ML-r2SCAN gives triclinic NaSiBO<sub>4</sub> (P-1, triclinic) (remark: without LO-TO splitting) a highest-frequency Γ mode without LO–TO splitting of 1191 1/cm. ML-r2SCAN gives amorphous Hf<sub>0.57</sub>La<sub>0.43</sub>O<sub>1.276</sub>N<sub>0.339</sub> (remark: a learned potential made the glass) a static dielectric constant of 23.4.